Within ML-r2SCAN, CeDyIn5GaS10 in P-1 is found to have an electron effective mass of 0.5 m0.

Within ML-r²SCAN+rVV10 with HSE06 band edges, the Fe(110)/LaAlO3(10−10) (rhombohedral perovskite structure) interface is found to have an n-type Schottky barrier of 1.7 eV.

In5Ru2Y4(100) surface in P2/m was studied in ML-r2SCAN, where its surface energy γ equals 0.9 J m⁻².

Within ML-HSE06, CdMg2P2 in I-42d is found to have an optical dielectric constant of 7.9.

Ge-site Mn in ordered Mg0.5Cd0.5GeP2 in I-4 was studied in an ML model of the study of a defect (r²SCAN, against HSE06's band edges) (remark: further charges may be stable), where its defect formation enthalpy at mid-gap E_F under the growth conditions most favourable to the defect equals 1.3 eV.

The (11-23) surface of Ag2BeSe2 in R-3m was studied in ML-r²SCAN+rVV10, where its surface energy γ equals 0.4 J m⁻².

Within ML-r2SCAN, the (110) surface plane of BGO (Ge3Bi4O12) is found to have an ionization potential of 6.5 eV.

Sb2SeS2 in Pnma was studied in ML-r2SCAN, where its valence-band hole effective mass equals 0.6 m0.